ML-r2SCAN gives crystalline Be on amorphous ZrO2 with 7 O/nm² between them (remark: a learned potential made the glass) a work of separation with slabs frozen at the interface geometry of 3.2 J/m². ML-r2SCAN predicts that a crystalline MgRu gate electrode on a-Al2O3, interfacial oxygen 4.5 nm⁻² (remark: a learned potential made the glass) has a work of separation with slabs frozen at the interface geometry of 3.3 J/m². ML-r2SCAN gives an Ir3Mg gate electrode on a-HfSiO4 (remark: a learned potential made the glass) a work of separation with slabs frozen at the interface geometry of 1.6 J/m². ML-r2SCAN predicts that a TiCo gate electrode on a-SiO2 (remark: a learned potential made the glass) has a work of separation with slabs frozen at the interface geometry of 2.3 J/m².